Surrogate-model predictions

ML-HSE06 gives the (Nᵢ + Sn_C) complex in 3C-silicon carbide an association energy (positive if bound) for Sn_C⁰ + Nᵢ⁰ ⇌ (Sn_C-Nᵢ)⁰ of 0.06 eV.
ML-predicted HSE06 predicts that the (P_O + Ag_Zr) complex in monoclinic ordered Hf₀.₅Zr₀.₅O₂ (Pc, #7) (alloy with ordered site occupancy) (remark: shallow levels aren't counted) has a (0/-2) transition level above the valence band of 3.21 eV.
surrogate HSE06 predicts that the (Naᵢ + Mg_Si) complex in alpha-quartz silicon dioxide (P3₂21, #154) (remark: shallow levels aren't counted) has a (0/-1) acceptor level above the valence band of 2.1 eV.
surrogate r²SCAN gives Mo migration by the interstitial mechanism in Al2O3 (C2/m) (θ-phase, charge +1) a migration barrier of 0.72 eV.
ML-HSE06 gives Cl on O's site next to Si on O's site in monoclinic ZrO2 (P21/c) (remark: shallow levels aren't counted) a (+7/+5) transition level above the valence band of 2.24 eV.
estimated HSE06 gives the (W_Hf + La_Hf) complex in ferroelectric orthorhombic hafnium dioxide an association energy (positive if bound) for La_Hf⁻¹ + W_Hf⁺¹ ⇌ (La_Hf-W_Hf)⁰ of 0.4 eV.
ML-HSE06 predicts that Ba on Zn's site next to Ti on Zn's site in wurtzite ZnO (P63mc) has an association energy (positive if bound) for neutral defects of 0.08 eV.
ML-HSE06 gives a vacancy of N next to interstitial O in wurtzite GaN (P63mc) (remark: shallow levels aren't counted) a (+2/+1) double donor level above the valence band of 0.3 eV.
ML-estimated HSE06 predicts that interstitial vanadium complexed with substitutional P in silicon-I (remark: shallow levels aren't counted) has a (+2/+1) double donor level above the valence band of 0.49 eV.